1. LiTlHVO3 [C2]: ML-r2SCAN+rVV10 and r2SCAN absolute hydrostatic piezoelectric constant dh 3.54 pC/N
2. MgP2O6 [P321]: ML-r2SCAN absolute hydrostatic piezoelectric constant dh 0.00 pC/N
3. BGeCrF6 [C2]: ML-r2SCAN+U and HSE06 absolute hydrostatic piezoelectric constant dh 18.94 pC/N
4. Na2NiS2 [Cmc21]: ML-r2SCAN+rVV10 and r2SCAN absolute hydrostatic piezoelectric constant dh 0.58 pC/N
5. CuInAl4S8 [C2]: ML-r2SCAN absolute hydrostatic piezoelectric constant dh 0.36 pC/N
6. Ge3MoO6 [P312]: ML-r2SCAN+U and HSE06 absolute hydrostatic piezoelectric constant dh 0.37 pC/N
7. LiRbHPO3 [C2]: ML-r2SCAN+rVV10 and r2SCAN absolute hydrostatic piezoelectric constant dh 0.43 pC/N
8. LiInHPO3 [C2]: ML-r2SCAN+rVV10 and r2SCAN absolute hydrostatic piezoelectric constant dh 3.26 pC/N
9. MgZnTe2 [Pm]: ML-r2SCAN+rVV10 and r2SCAN absolute hydrostatic piezoelectric constant dh 0.63 pC/N
10. BeRh2SnO6 [R3]: ML-r2SCAN absolute hydrostatic piezoelectric constant dh 0.91 pC/N
11. Ba3Sb2P [P-62m]: ML-r2SCAN+rVV10 and r2SCAN absolute hydrostatic piezoelectric constant dh 0.00 pC/N
12. MgCd2S3 [Cc]: ML-r2SCAN absolute hydrostatic piezoelectric constant dh 0.09 pC/N